Machine-learning estimates, not calculations

a Bi2SiO5(100)/ZnO(10-10) stack was studied in ML-predicted r²SCAN+rVV10, where its work of separation (WoS) equals 1.29 J m-2.
Within ML-predicted r²SCAN+rVV10, a BaTiF6(10-10)/KPrO2(10-14) stack is found to have a work of separation (WoS) of 0.62 J m-2.